Machine-learning estimates, not calculations

Task: estimate the estimated r2SCAN+rVV10 result for a film of YRh2(111) on Hf3AlN(010).
Answer: work of separation 4.23 J/m²

Q: What does estimated r2SCAN+rVV10 give for a film of KMgF3(110) on Cu3TaS4(110)?
A: The work of separation is 0.68 J/m².

Task: estimate the estimated r2SCAN+rVV10 result for a film of YPt2(110) on CuInS2(110) (remark: this method failed a lab check: work of separation).
Answer: work of separation 1.9 J/m²

Task: estimate the estimated r2SCAN+rVV10 result for R3m MoS2(0001) on P63/mmc MoSe2(0001).
Answer: work of separation 0.35 J/m²

Q: What does estimated r2SCAN+rVV10 give for a film of MoSe2(0001) on BaCu2O2(100)?
A: The work of separation is 0.57 J/m².

Task: estimate the estimated r2SCAN+rVV10 result for a film of Cu3Au(110) on NiSi3P4(100) (remark: this method failed a lab check: work of separation).
Answer: work of separation 2.01 J/m²

Q: What does estimated r2SCAN+rVV10 give for Pnma Pt3Ge2(100) on Cmcm TaB(010)?
A: The work of separation is 4.95 J/m².

Q: What does estimated r2SCAN+rVV10 give for Rh(001) on YF3(010) (β-YF3 structure) (remark: this method failed a lab check: a work of adhesion's change between two substrates)?
A: The work of separation is 0.58 J/m².

Q: What does estimated r2SCAN+rVV10 give for a film of AlPO4(0001) on ZnTiO3(0001)?
A: The work of separation is 1.99 J/m².

Task: estimate the estimated r2SCAN+rVV10 result for a film of AuSn4(001) on Mo(110).
Answer: work of separation 2.76 J/m²

Q: What does estimated r2SCAN+rVV10 give for a film of AuSn(10-11) on MoSi2(110)?
A: The work of separation is 2 J/m².

Q: What does estimated r2SCAN+rVV10 give for a film of cubic NbN(100) on YZn(100)?
A: The work of separation is 2.62 J/m².

Task: estimate the estimated r2SCAN+rVV10 result for CuPd(110) on an Y2SiO5(−111) (X2 oxyorthosilicate structure) substrate (remark: this method failed a lab check: a work of adhesion's change between two substrates).
Answer: work of separation 1.12 J/m²

Q: What does estimated r2SCAN+rVV10 give for a film of YPt3(110) on ScB2(11-20)?
A: The work of separation is 4.92 J/m².

Q: What does estimated r2SCAN+rVV10 give for a film of Cs2HgO2(110) on Nd2S3(101)?
A: The work of separation is 0.88 J/m².

Task: estimate the estimated r2SCAN+rVV10 result for a film of 6H SiC(0001)A on V2O5(001).
Answer: work of separation 2.22 J/m²